Estimates, from a fitted model

For comparison, Na2Sc2CO6 has an ML-estimated refractive index n of 1.7.
> what's the room-temperature ML-estimated refractive index of CoH4(BrO)2?
1.73
# ML-estimated refractive index of Fe2Cu3Ge3O12: 2.07
Quick answer: Pr0.01Er0.99SeI has a room-temperature ML-estimated optical refractive index of 2.3.